Estimates from a network trained on simulations for possibly hypothetical materials:

1. La₄Ag₆BiTe₁₀Se₂ [R-3m, No. 166]: ML-r2SCAN+rVV10 volume 29.9 Å³/atom
2. Sc₂SiO₅ [Cmcm, No. 63]: ML-r2SCAN, of the electrons alone, at long wavelengths refractive index 1.88
3. Li-Pd-Sn compound LiPd₆Sn [P6₃/mmc, No. 194]: ML-DFT-r2SCAN states at Fermi level 0.74 per eV per atom
4. LaP₈Zn₄ [I4/mmm, No. 139]: ML-DFT-r2SCAN elastic constant (C66) 35.8 GPa
5. Rb₃BAs₂ [C2/c, No. 15], Rb self-interstitial: ML-DD-RSH-CAM (remark: further charges may be stable) transition level below conduction band (+1/0) 0.31 eV
6. hexagonal Mg(0001) on a W(100) (Im-3m) substrate: ML-r2SCAN+rVV10 contact potential -0.54 eV
7. Ba2Gd2O5 [P4/mmm]: ML-GW (G0W0 from r2SCAN) predicted least direct gap 3.76 eV
8. sodium nickel zirconium fluoride NaNiZr₂F₁₁ [P31c, No. 159]: ML-r2SCAN+U shifted to the HSE06 gap efficiency of an ideal solar cell 0.5 μm thick by direct absorption 0.0 %